Estimates for ideal, clean interfaces

[surrogate r²SCAN+rVV10] film of hexagonal Sc₅Ge₃(101̄1) on β-MoTe₂(001): work of separation per unit area = 1.1 J/m2
[surrogate r²SCAN+rVV10] film of cubic YSb(100) on cubic RbH(110) (remark: this method failed a lab check: work of separation): work of separation per unit area = 0.6 J/m2
[surrogate r²SCAN+rVV10] film of hexagonal Co(0001) on rhombohedral AgScO₂(011̄2) (remark: this method failed a lab check: work of separation): work of separation per unit area = 1.6 J/m2
[surrogate r²SCAN+rVV10] film of L12 ScRh₃(111) on Cu3Au-type PaIr₃(111): work of separation per unit area = 5.2 J/m2